Machine-learned estimates follow: all values approximate what the named method would give, and none is a calculation or measurement. Some random noise has been added.

In the estimated HSE description of the Zr–H complex (Zr(i)–H(O)) in rutile GeO2, the complex binding energy (energy cost of separating the pair) for neutral defects is 1.6 eV.
If estimated HSE is used for Ag on N's site next to As on O's site in sinoite (Si2N2O), the resulting binding energy (positive if they attract) (between neutral defects) is 1.2 eV.
The binding energy (positive if they attract) (between neutral defects) for Cl on As's site next to interstitial C in zinc-blende AlAs (F-43m), according to estimated HSE, is 2.8 eV.
With exchange and correlation described by estimated r²SCAN+rVV10, the relaxed work of separation for Os(0001)/caesium chloride-structured RuSi(110) with 4.8 O atoms per square nanometre between film and substrate (remark: this method has passed no lab check, and failed one on pairs that react) is 2.3 J/m2.
We report the estimated r²SCAN segregation energy per atom (most stable interface position minus a position inside the semiconductor) for Zn on a host lattice site at the Si(001) face beneath a layer of Mo₃Ge (remark: an idealized interface) as about -1.8 eV.
Applied to the interface between La(111) and Ti-terminated aluminium diboride-structured TiB₂(0001) containing 13.7 atoms/nm² of N (remark: this method has passed no lab check, and failed one on pairs that react), estimated r²SCAN+rVV10 gives the relaxed film-substrate work of separation as 4.4 J/m2.
Estimated HSE puts the binding energy (positive if they attract) (between neutral defects) for a substitutional titanium atom neighboring a substitutional carbon atom in diamond-cubic germanium (Fd$\bar{3}$m) at 1.2 eV.
We consider a Se–Li defect pair (Se_As–Li_i) in cubic boron arsenide, for which the estimated HSE E_bind (positive means attraction) for neutral defects is 0.3 eV.
The estimated r²SCAN result for the dopant segregation energy (best interface site relative to the semiconductor interior, negative if the interface is preferred) of Pd at an interstitial site sitting between the amorphous Zr₀.₆Tm₀.₄O₁.₅₄N₀.₁₇ film and the Si(001) surface (remark: an idealized interface; a learned potential made the glass) is -0.83 eV.
As for Sr on Ge's site next to interstitial Ta in diamond-cubic Ge (Fd-3m), the pair binding energy (energy cost of separating the pair) for neutral defects with estimated HSE comes out at 1.95 eV.
If you need the binding energy (positive if they attract) (between neutral defects) for the (Al<sub>i</sub> + Mg<sub>Ge</sub>) complex in diamond-cubic Ge (Fd-3m), estimated HSE gives 1.9 eV.
Here the binding energy of the complex (neutral defects, positive if bound) for a Cl–Zn defect pair ($\mathrm{Cl_{P}}$–$\mathrm{Zn_{Ga}}$) in gallium monophosphide is given by estimated HSE as about 2.74 eV.
The estimated HSE functional places the pair binding energy for neutral defects (energy cost of separating the pair) for the Sn_{Si}-Fe_{i} complex in Si at 0.14 eV.
The estimated r²SCAN number for the minimum segregation energy (interface minus semiconductor interior, at the most favourable site) of a substitutional Ga atom at the Nb₃Ge (A15)/SiGe(110) interface (remark: an idealized interface) is about -0.45 eV.
With the estimated r²SCAN functional, the best-site segregation energy (interface minus semiconductor interior) for an interface between Rh (fcc) and Si(111) containing a single Hf interstitial (remark: an idealized interface) works out to -3.40 eV.
